ZrCu₆Pd₆ (space group Immm); ML-DFT (r2SCAN); resistivity times mean free path along worst axis 18.5 ×10⁻¹⁶ Ω m²
CeRu2O6 (space group Immm); ML-r2SCAN+U; resistivity times mean free path along worst axis 151 ×10⁻¹⁶ Ω m²
CeSc₂Ge₂As (space group Cmcm); ML-DFT (r2SCAN); resistivity times mean free path along worst axis 63 ×10⁻¹⁶ Ω m²
ScCuSi₂ (space group Pnma); ML-DFT (r2SCAN); resistivity times mean free path along worst axis 52 ×10⁻¹⁶ Ω m²
Sr₂Pd₄AlSn₃ (space group P4̄m2); ML-DFT (r2SCAN); resistivity times mean free path along worst axis 24.8 ×10⁻¹⁶ Ω m²
Sr₃Sc₅ (space group Cmcm); ML-DFT (r2SCAN); resistivity times mean free path along worst axis 93 ×10⁻¹⁶ Ω m²
Pd₃Ga₂As (space group Cmcm); ML-DFT (r2SCAN); resistivity times mean free path along worst axis 16.1 ×10⁻¹⁶ Ω m²
Al3VFeRh3 (space group R-3); ML-DFT (r2SCAN); resistivity times mean free path along worst axis 32.8 ×10⁻¹⁶ Ω m²
ScPd₅Hf₂ (space group Pbam); ML-DFT (r2SCAN); resistivity times mean free path along worst axis 23.5 ×10⁻¹⁶ Ω m²
RuPd₂Ag (space group R3̄m); ML-DFT (r2SCAN); resistivity times mean free path along worst axis 14.1 ×10⁻¹⁶ Ω m²
Tb₂Re₃Si₆ (space group C2/c); ML-DFT (r2SCAN); resistivity times mean free path along worst axis 57 ×10⁻¹⁶ Ω m²
Sc2AgNi2 (space group P4/mbm); ML-DFT (r2SCAN); resistivity times mean free path along worst axis 13.9 ×10⁻¹⁶ Ω m²
Er₂Fe₇Ni₁₅S₁₅ (space group Cm); ML-DFT (r2SCAN); resistivity times mean free path along worst axis 176 ×10⁻¹⁶ Ω m²
Mg₂Zn₄Ag₄Ir₉Rh₂ (space group P1); ML-DFT (r2SCAN); resistivity times mean free path along worst axis 41.6 ×10⁻¹⁶ Ω m²
CaLa3Zr15Zn5Fe8 (space group Pmma); ML-DFT (r2SCAN); resistivity times mean free path along worst axis 70 ×10⁻¹⁶ Ω m²
Ba₂Sr₆Ca₃ (space group Immm); ML-DFT (r2SCAN); resistivity times mean free path along worst axis 78 ×10⁻¹⁶ Ω m²
TaSn2 (space group P-3m1); ML-DFT (r2SCAN); resistivity times mean free path along worst axis 17.0 ×10⁻¹⁶ Ω m²
Sc₅Ga₄ (space group P6₃/mcm); ML-DFT (r2SCAN); resistivity times mean free path along worst axis 40.9 ×10⁻¹⁶ Ω m²
DyAu₂Zr₂ (space group I4/mmm); ML-DFT (r2SCAN); resistivity times mean free path along worst axis 26.1 ×10⁻¹⁶ Ω m²
IrCu₄Mg₃ (space group Immm); ML-DFT (r2SCAN); resistivity times mean free path along worst axis 16.9 ×10⁻¹⁶ Ω m²
Mg₂RuSb (space group P6₃/mmc); ML-DFT (r2SCAN); resistivity times mean free path along worst axis 46.1 ×10⁻¹⁶ Ω m²
Nb₄FeRh (space group P4/mcc); ML-DFT (r2SCAN); resistivity times mean free path along worst axis 18.7 ×10⁻¹⁶ Ω m²
Ca₃Cu₃Ga (space group C2/m); ML-DFT (r2SCAN); resistivity times mean free path along worst axis 35.9 ×10⁻¹⁶ Ω m²
Ba4AuC2Te (space group P-6m2); ML-DFT (r2SCAN); resistivity times mean free path along worst axis 184 ×10⁻¹⁶ Ω m²